Zn4BeS5 (I-4m2), Au on Be's site
functional: ML-DFT-HSE06
remark: further charges may be stable
acceptor ionization energy (-1/0): 1.28 eV